Surrogate-model predictions

{"formula": "P6222 NbSi2 (10-10)/Fd-3m ZrMo2 (111) interface", "xc": "ML-predicted r2SCAN+rVV10", "work of separation W_sep [J/m²]": 4.77}
{"formula": "Fm-3m Al (111)/Pnnm OsP2 (010) interface", "xc": "ML-predicted r2SCAN+rVV10", "remark": "this method failed a lab check: work of separation", "work of separation W_sep [J/m²]": 2.4}
{"formula": "Cmcm YSi(111) on R-3m CdCl2(0001)", "xc": "ML-predicted r2SCAN+rVV10", "remark": "this method failed a lab check: work of separation", "work of separation W_sep [J/m²]": 0.41}
{"formula": "R-3m Bi3Se4 (0001)/P63mc ZnS (10-10) interface", "xc": "ML-predicted r2SCAN+rVV10", "remark": "this method failed a lab check: work of separation", "work of separation W_sep [J/m²]": 0.23}
{"formula": "Cmcm ZrSi (010)/P-4m2 Si3Ge (112) [diamond structure (110)] interface", "xc": "ML-predicted r2SCAN+rVV10", "remark": "this method failed a lab check: work of separation", "work of separation W_sep [J/m²]": 2.14}
{"formula": "P6/mmm AlB2 (0001)/Fm-3m GeTe (110) interface", "xc": "ML-predicted r2SCAN+rVV10", "remark": "this method failed a lab check: work of separation", "work of separation W_sep [J/m²]": 0.83}
{"formula": "Cmc21 MoP2 (021)/P-3m1 SrMg2N2 (0001) interface", "xc": "ML-predicted r2SCAN+rVV10", "remark": "this method failed a lab check: work of separation", "work of separation W_sep [J/m²]": 1.08}
{"formula": "Pnma LaLuO3 (001)/I4/mmm SnF4 (001) interface", "xc": "ML-predicted r2SCAN+rVV10", "work of separation W_sep [J/m²]": 0.95}
{"formula": "R-3m Ti8C5 (01-12)/Fd-3m ZnGa2O4 (110) interface", "xc": "ML-predicted r2SCAN+rVV10", "remark": "this method failed a lab check: work of separation", "work of separation W_sep [J/m²]": 2.55}
{"formula": "Fm-3m ThP (100)/Pm-3n V3Sn (110) interface", "xc": "ML-predicted r2SCAN+rVV10", "work of separation W_sep [J/m²]": 3.07}
{"formula": "Im-3m Nb (111)/R-3m TlBiS2 (0001) interface", "xc": "ML-predicted r2SCAN+rVV10", "remark": "this method failed a lab check: work of separation", "work of separation W_sep [J/m²]": 2.17}
{"formula": "I4/mcm Ir3Si (110)/Im-3m W (110) interface", "xc": "ML-predicted r2SCAN+rVV10", "work of separation W_sep [J/m²]": 6.73}